RuMgTe (F-43m) / ML-r²SCAN+rVV10 / shear modulus G: 32.9 GPa